Estimates for ideal, clean interfaces

| crystal | theory | remark | result |
|---|---|---|---|
| tetragonal TiAl(001)/hexagonal Nb5N6(10-10) | ML-estimated r2SCAN+rVV10 | - | work per unit area to separate the interface into two free surfaces 4.68 J m-2 |
| H-phase Ti2AlN(0001)/rhombohedral CaPtF6(01-12) | ML-estimated r2SCAN+rVV10 | this method failed a lab check: work of separation | work per unit area to separate the interface into two free surfaces 6.56 J m-2 |
| NaCl-type PaN(100)/trigonal SrMg2N2(10-11) | ML-estimated r2SCAN+rVV10 | this method failed a lab check: work of separation | work per unit area to separate the interface into two free surfaces 1.7 J m-2 |
| Fm-3m Co2MnGe(110) on P42/mnm MgH2(110) | ML-estimated r2SCAN+rVV10 | this method failed a lab check: work of separation | work per unit area to separate the interface into two free surfaces 1.49 J m-2 |
| tetragonal YB4(100)/TiAl3-type NbGa3(101) | ML-estimated r2SCAN+rVV10 | - | work per unit area to separate the interface into two free surfaces 2.41 J m-2 |
| cubic ZnAl2O4(110)/orthorhombic CaSnO3(100) | ML-estimated r2SCAN+rVV10 | - | work per unit area to separate the interface into two free surfaces 3.22 J m-2 |
| Ibam Ba2ZnSb2(010) on Pnma SrCO3(101) | ML-estimated r2SCAN+rVV10 | - | work per unit area to separate the interface into two free surfaces 0.86 J m-2 |
| cubic TmMg(110)/B2 NdCd(110) | ML-estimated r2SCAN+rVV10 | - | work per unit area to separate the interface into two free surfaces 2.22 J m-2 |
| La(001)/β-silicon nitride-structured Si3N4(10−10) | ML-estimated r2SCAN+rVV10 | this method failed its lab check | reversible work per unit area to separate the interface into two free surfaces 2.24 J m-2 |
| cubic LaPd3(100)/monoclinic Ni5Ge3(100) | ML-estimated r2SCAN+rVV10 | - | work per unit area to separate the interface into two free surfaces 3.27 J m-2 |
| cubic PtP2(100)/orthorhombic CsPbBr3(010) | ML-estimated r2SCAN+rVV10 | - | work per unit area to separate the interface into two free surfaces 0.6 J m-2 |
| L12 Ni3Si(111)/trigonal CaMg2Sb2(0001) | ML-estimated r2SCAN+rVV10 | this method failed a lab check: work of separation | work per unit area to separate the interface into two free surfaces 1.81 J m-2 |
| fcc Cu(110)/α-W(100) | ML-estimated r2SCAN+rVV10 | - | work per unit area to separate the interface into two free surfaces 4.37 J m-2 |
| hexagonal NbN(10-12)/orthorhombic perovskite KNbO3(100) | ML-estimated r2SCAN+rVV10 | this method failed a lab check: work of separation | work per unit area to separate the interface into two free surfaces 1.78 J m-2 |
| cubic Nb3Pt(110)/orthorhombic Sr2SnS4(100) | ML-estimated r2SCAN+rVV10 | this method failed a lab check: work of separation | work per unit area to separate the interface into two free surfaces 2.71 J m-2 |
| Pm-3m NdB6(111) on Fd-3m Ti2C(111) | ML-estimated r2SCAN+rVV10 | - | work per unit area to separate the interface into two free surfaces 3.93 J m-2 |
| Fm-3m Pd(100) on P-3m1 PtSe2(0001) | ML-estimated r2SCAN+rVV10 | - | work per unit area to separate the interface into two free surfaces 1.81 J m-2 |
| orthorhombic YGe(001)/cubic YMg(110) | ML-estimated r2SCAN+rVV10 | - | work per unit area to separate the interface into two free surfaces 1.95 J m-2 |
| Pm-3m LaCd(110) on Cmcm ScSi(010) | ML-estimated r2SCAN+rVV10 | - | work per unit area to separate the interface into two free surfaces 1.72 J m-2 |
| olivine-type BeAl2O4(010)/tetragonal Ca4As2O(001) | ML-estimated r2SCAN+rVV10 | - | work per unit area to separate the interface into two free surfaces 1.55 J m-2 |
| CsCl-type TbMg(100)/cubic YP(100) | ML-estimated r2SCAN+rVV10 | - | work per unit area to separate the interface into two free surfaces 1.76 J m-2 |
| zircon-type YVO4(110)/wurtzite-stannite Cu2HgSiS4(110) | ML-estimated r2SCAN+rVV10 | - | work per unit area to separate the interface into two free surfaces 0.53 J m-2 |
| fcc Cu(110)/orthorhombic NiGe(011) | ML-estimated r2SCAN+rVV10 | - | work per unit area to separate the interface into two free surfaces 2.83 J m-2 |
| cubic ZrMo2(100)/layered perovskite Ca3Ti2O7(100) | ML-estimated r2SCAN+rVV10 | this method failed a lab check: work of separation | work per unit area to separate the interface into two free surfaces 2.1 J m-2 |
| hexagonal TiSe(10-10)/full-Heusler Co2MnAl(111) | ML-estimated r2SCAN+rVV10 | - | work per unit area to separate the interface into two free surfaces 2.72 J m-2 |
| Ir(001) on TiO2(101) (rutile structure) | ML-estimated r2SCAN+rVV10 | this method failed a lab check: a work of adhesion's change between two substrates | reversible work per unit area to separate the interface into two free surfaces 2.06 J m-2 |
| α-Al(111)/hexagonal NbB2(11-20) | ML-estimated r2SCAN+rVV10 | - | work per unit area to separate the interface into two free surfaces 2.86 J m-2 |
| I4/mcm Ir3Si(101) on R-3c Ni3C(01-12) | ML-estimated r2SCAN+rVV10 | - | work per unit area to separate the interface into two free surfaces 4.56 J m-2 |
| cubic ZnTe(110)/orthorhombic Gd3NbO7(100) | ML-estimated r2SCAN+rVV10 | - | work per unit area to separate the interface into two free surfaces 0.94 J m-2 |
| I4/mcm W2B(211) on Fd-3m Ge(100) | ML-estimated r2SCAN+rVV10 | this method failed a lab check: work of separation | work per unit area to separate the interface into two free surfaces 2.85 J m-2 |
| orthorhombic RuAs2(101)/cubic Si(100) | ML-estimated r2SCAN+rVV10 | - | work per unit area to separate the interface into two free surfaces 2.29 J m-2 |
| face-centered cubic Ag(100)/antifluorite Rh2P(110) | ML-estimated r2SCAN+rVV10 | - | work per unit area to separate the interface into two free surfaces 2.42 J m-2 |